Surrogate-model predictions

estimated r2SCAN+rVV10 predicts that a Hf(0001)/Ru₂Si(010) stack has a separation work of 5.2 J/m².
estimated r2SCAN+rVV10 gives a Pt(111)/NaBiO₃(0001) stack (remark: this method failed a lab check: work of separation) a separation work of 1.3 J/m².
estimated r2SCAN+rVV10 predicts that P6/mmm ZrB2(10-11) on P6222 CrSi2(10-10) (remark: this method failed a lab check: work of separation) has a separation work of 4.1 J/m².
estimated r2SCAN+rVV10 gives P213 CoSi(100) on Fm-3m AgCl(100) (remark: this method failed a lab check: work of separation) a separation work of 1.2 J/m².
estimated r2SCAN+rVV10 predicts that a LuMg(100)/RbTbS₂(10-14) stack (remark: this method failed a lab check: work of separation) has a separation work of 1.4 J/m².
estimated r2SCAN+rVV10 gives CuZn(110) on TiO2(100) (rutile structure) (remark: this method failed a lab check: a work of adhesion's change between two substrates) an ideal work of separation (W_sep) of 0.6 J/m².
estimated r2SCAN+rVV10 gives Bi(0001)/TiO2-ended SrTiO₃(001) (cubic perovskite structure) (remark: this method failed a lab check: a work of adhesion's change between two substrates) an ideal work of separation (W_sep) of 0.4 J/m².
estimated r2SCAN+rVV10 gives F-43m NbRuSb(110) on Pm-3m TlBr(110) a separation work of 1.1 J/m².
estimated r2SCAN+rVV10 gives Na(110)/ReB₂(11−20) (rhenium diboride structure) (remark: this method has passed no lab check, and failed one on pairs that react) an ideal work of separation (W_sep) of 1.8 J/m².
estimated r2SCAN+rVV10 predicts that a TiGe₂(010)/Ag₃Sn(100) stack has a separation work of 1.8 J/m².
estimated r2SCAN+rVV10 predicts that a Pd₂B(010)/Ta(100) stack has a separation work of 4.4 J/m².
estimated r2SCAN+rVV10 predicts that a Ta₃Al₂C(100)/Fe₂B(001) stack has a separation work of 4.4 J/m².
estimated r2SCAN+rVV10 predicts that P63/mmc Cr2AlC(10-10) on Fm-3m Ag(100) has a separation work of 1.6 J/m².
estimated r2SCAN+rVV10 predicts that a NbAs₂(001)/TiGe₂(001) stack has a separation work of 2.8 J/m².
estimated r2SCAN+rVV10 predicts that a Nb₄O₅(100)/CaZn₂As₂(10-11) stack (remark: this method failed a lab check: work of separation) has a separation work of 1.6 J/m².
estimated r2SCAN+rVV10 gives a CoSi₂(110)/Mo₂B(101) stack a separation work of 4.3 J/m².